Machine-learning estimates, not calculations

Task: estimate the ML-estimated r2SCAN+rVV10 result for a SrRuO3(010)/Pt2Si(100) junction.
Answer: work of separation (WoS) 2 J/m2

Q: What does ML-estimated r2SCAN+rVV10 give for Pm-3m YPt3(111) on P-4m2 AlInP2(100) [zincblende (110)] (remark: this method failed a lab check: work of separation)?
A: The work of separation (WoS) is 2.2 J/m2.

Q: What does ML-estimated r2SCAN+rVV10 give for the interface between Sr(001) and RhSi(001) (FeSi structure) (remark: this method has passed no lab check, and failed one on pairs that react)?
A: The interfacial cleavage energy is 2.1 J/m2.

Task: estimate the ML-estimated r2SCAN+rVV10 result for a PtTe(0001)/SrZnO2(001) junction (remark: this method failed a lab check: work of separation).
Answer: work of separation (WoS) 0.7 J/m2

Q: What does ML-estimated r2SCAN+rVV10 give for a NbGe2(0001)/CuAu3(111) junction?
A: The work of separation (WoS) is 2.5 J/m2.

Q: What does ML-estimated r2SCAN+rVV10 give for Pm-3m TiRu(100) on P6/mmm LaZn5(11-21)?
A: The work of separation (WoS) is 3.8 J/m2.

Q: What does ML-estimated r2SCAN+rVV10 give for La(001) on SiO2(100) (rutile structure) (remark: this method failed a lab check: a work of adhesion's change between two substrates)?
A: The interfacial cleavage energy is 0.8 J/m2.

Task: estimate the ML-estimated r2SCAN+rVV10 result for I41md NbAs(001) on I-42d ZnGeP2(100) (remark: this method failed a lab check: work of separation).
Answer: work of separation (WoS) 3.3 J/m2

Task: estimate the ML-estimated r2SCAN+rVV10 result for an Ir(111)/AgSbF6(100) junction (remark: this method failed a lab check: work of separation).
Answer: work of separation (WoS) 1.1 J/m2

Task: estimate the ML-estimated r2SCAN+rVV10 result for a LuMg(100)/V6Si5(010) junction.
Answer: work of separation (WoS) 3.5 J/m2

Task: estimate the ML-estimated r2SCAN+rVV10 result for a WSi2(110)/GaAs(111)B junction (remark: this method failed a lab check: work of separation).
Answer: work of separation (WoS) 1.7 J/m2

Q: What does ML-estimated r2SCAN+rVV10 give for a β-Co(100)/CaAgAs(10-10) junction (remark: this method failed a lab check: work of separation)?
A: The work of separation (WoS) is 2.5 J/m2.

Task: estimate the ML-estimated r2SCAN+rVV10 result for a CaGa4O7(100)/InPS4(100) junction.
Answer: work of separation (WoS) 0.9 J/m2

Q: What does ML-estimated r2SCAN+rVV10 give for a TaSi2(0001)/Y2C(0001) junction?
A: The work of separation (WoS) is 3 J/m2.

Task: estimate the ML-estimated r2SCAN+rVV10 result for a Co2FeAl(111)/Nb2Se3(10-1) junction.
Answer: work of separation (WoS) 1.7 J/m2

Q: What does ML-estimated r2SCAN+rVV10 give for a β-Co(110)/TbN(100) junction (remark: this method failed a lab check: work of separation)?
A: The work of separation (WoS) is 2.6 J/m2.

Q: What does ML-estimated r2SCAN+rVV10 give for a PdTe2(0001)/Ta2GaC(0001) junction?
A: The work of separation (WoS) is 2.7 J/m2.

Q: What does ML-estimated r2SCAN+rVV10 give for a NaBr(100)/BeS(100) junction?
A: The work of separation (WoS) is 0.4 J/m2.

Q: What does ML-estimated r2SCAN+rVV10 give for Sb(0001) on OsB2(110) (ruthenium diboride structure) (remark: this method has passed no lab check, and failed one on pairs that react)?
A: The interfacial cleavage energy is 1.2 J/m2.

Task: estimate the ML-estimated r2SCAN+rVV10 result for a VH2(111)/Fe(100) junction.
Answer: work of separation (WoS) 3.7 J/m2

Q: What does ML-estimated r2SCAN+rVV10 give for a WN(0001)/Pd3Sn(111) junction?
A: The work of separation (WoS) is 4.8 J/m2.

Task: estimate the ML-estimated r2SCAN+rVV10 result for a TaN(10-11) [P-6m2]/Co2MnSi(110) junction.
Answer: work of separation (WoS) 4.2 J/m2

Task: estimate the ML-estimated r2SCAN+rVV10 result for Cmcm ZrSi2(001) on I-42d AgGaTe2(110) (remark: this method failed a lab check: work of separation).
Answer: work of separation (WoS) 1.1 J/m2

Task: estimate the ML-estimated r2SCAN+rVV10 result for a LaGa2(10-11)/YGa2(0001) junction.
Answer: work of separation (WoS) 2 J/m2

Q: What does ML-estimated r2SCAN+rVV10 give for a LaCu2(0001)/Ru(10-10) junction?
A: The work of separation (WoS) is 3.5 J/m2.

Task: estimate the ML-estimated r2SCAN+rVV10 result for a ThSe(100)/TbZn(111) junction.
Answer: work of separation (WoS) 1.7 J/m2

Task: estimate the ML-estimated r2SCAN+rVV10 result for F-43m GaAs(111)B on P-3m1 Nd2O2S(0001).
Answer: work of separation (WoS) 1 J/m2

Task: estimate the ML-estimated r2SCAN+rVV10 result for a HoTl(111)/Pt2B(0001) junction.
Answer: work of separation (WoS) 3.3 J/m2

Q: What does ML-estimated r2SCAN+rVV10 give for an Ag3Sn(001)/KCl(100) junction (remark: this method failed a lab check: work of separation)?
A: The work of separation (WoS) is 0.3 J/m2.

Q: What does ML-estimated r2SCAN+rVV10 give for a RuB2(110)/KI(110) junction (remark: this method failed a lab check: work of separation)?
A: The work of separation (WoS) is 0.6 J/m2.

Task: estimate the ML-estimated r2SCAN+rVV10 result for a HgCdTe2(001) [zincblende (100)]/CaO(100) junction.
Answer: work of separation (WoS) 0.4 J/m2

Q: What does ML-estimated r2SCAN+rVV10 give for a TiGe2(111)/monoclinic Ga2O3(100) junction (remark: this method failed a lab check: work of separation)?
A: The work of separation (WoS) is 0.4 J/m2.